Estimates, from a fitted model

For each compound: ML-estimated compression modulus [GPa]; ML-estimated mean atomic volume [Å³ per atom]
Na(CoSb3)4: 90 22.5
Cd41Rh8: 78 20.3
RbYSe2: 39.3 30.2
AgZnO2: 113 12.18
Ta0.99Nb0.01: 197 18.06
EuGa2Cu2 (P4/nmm): 72 18.39
Mo7Al3: 217 15.17
Sr4AlNbO8: 124 13.67
Ag0.22Ca0.78MgO3: 111 11.62
TeH2C5N2O6 (C2/c): 15.4 12.42
Cd0.65Pb0.35Se: 37.6 27.6
C2NiN6: 41.9 12.29
tantalum dihydride (I4/mmm): 183 7.76
CoMn0.06O2Pd0.94: 225 10.40
Mn2Cr3N (P4132): 162 11.14
Ga2Pd: 112 16.74
NaMgCo2F7: 77 11.78
V3Be8B3: 167 8.62
C2As3: 21.0 19.84
Mn0.8Fe0.2S (Fm-3m): 65 18.55
Zn4OF6: 106 11.38
YbBi7Ir3: 87 25.3
Hf0.95Zr0.05C0.967: 242 12.80
Mn0.37Fe0.63: 124 12.17